Fe9Ni9Ge2 (P3m1) by ML-r²SCAN → formation energy from the elements -0.09 eV/atom
stack with a mixed oxide of gadolinium (75%) and magnesium (25%) between amorphous SiO₂ and amorphous HfO₂ by ML-r²SCAN (remark: a learned potential made the glass; this method failed a lab check; the HfO2 is largely crystalline) → V_t shift -0.439 V